ML estimates for materials that may not exist.

formula & functional & Schottky barrier Φ$_n$ [eV] \\
\hline
Ag(111) on SiC(110) (zinc blende structure) & ML-r2SCAN+rVV10 with HSE06 band edges & 0.56 \\
RuAl(110)/PbF$_2$(111) & ML-r2SCAN+rVV10 with HSE06 band edges & 2.31 \\